Estimated by a model fitted to DFT

According to surrogate HSE06, Cu_i-V_Si in 4H-carborundum (space group P63mc, hexagonal) (remark: shallow levels aren't counted) has a (0/+1) donor level above the valence band of 0.24 eV.
At the estimated HSE06 level, C on O's site next to interstitial Co in monoclinic ZrO2 (space group P21/c) (remark: shallow levels aren't counted) shows a (+1/+2) double donor level above the valence band of 2.58 eV.
At the surrogate HSE06 level, Ta_Hf-Be_Hf in monoclinic hafnium dioxide (space group P21/c, monoclinic) (remark: shallow levels aren't counted) shows a (−1/+1) transition level above the valence band of 1.18 eV.
At the ML-predicted HSE06 level, P on Si's site next to interstitial Cu in diamond cubic Si (space group Fd-3m) (remark: shallow levels aren't counted) shows a (0/+1) donor level above the valence band of 0.74 eV.